Machine-learning estimates, not calculations

Q: What does estimated r²SCAN+rVV10 give for Cmcm CaAg(001) with a Fm3̄m Ag(111) overlayer?
A: The interface separation energy is 1.9 J m⁻².

Task: estimate the estimated r²SCAN+rVV10 result for Im3̄m Cs(100) with a Fm3̄m Pt(100) overlayer.
Answer: interface separation energy 1.9 J m⁻²

Q: What does estimated r²SCAN+rVV10 give for I-4 Ni3P(110) on F-43m LiAlSi(100) (remark: this method failed a lab check: work of separation)?
A: The interface separation energy is 2.6 J m⁻².

Q: What does estimated r²SCAN+rVV10 give for I-4 Ni3P(110) on R-3m PtCoO2(01-12)?
A: The interface separation energy is 2 J m⁻².